Estimated by a model fitted to DFT

Ce(111) on SiO2(111) (α-cristobalite structure) by ML-estimated r2SCAN+rVV10 (remark: this method failed a lab check: a work of adhesion's change between two substrates) → ideal work of separation (W_sep) 1.55 J/m²
hexagonal Sr(0001)/hexagonal VB2(10-11) stack by ML-estimated r2SCAN+rVV10 → separation work 2.03 J/m²
C15 HfMo2(100)/A15 Nb3Te(100) stack by ML-estimated r2SCAN+rVV10 → separation work 5.28 J/m²
Cd(0001) on W2C(101) (ζ-Fe2N type) by ML-estimated r2SCAN+rVV10 (remark: this method has passed no lab check, and failed one on pairs that react) → ideal work of separation (W_sep) 2.22 J/m²
ferroelectric orthorhombic HfO2(110)/pyrochlore Ca2Nb2O7(110) stack by ML-estimated r2SCAN+rVV10 → separation work 1.68 J/m²
rhombohedral Ni3C(01-12)/orthorhombic RuP2(010) stack by ML-estimated r2SCAN+rVV10 (remark: this method failed a lab check: work of separation) → separation work 3.45 J/m²
fcc Rh(111)/rhombohedral RbSmSe2(0001) stack by ML-estimated r2SCAN+rVV10 (remark: this method failed a lab check: work of separation) → separation work 0.53 J/m²
cubic AuZn(100)/hexagonal BaAg5(10-10) stack by ML-estimated r2SCAN+rVV10 → separation work 2.14 J/m²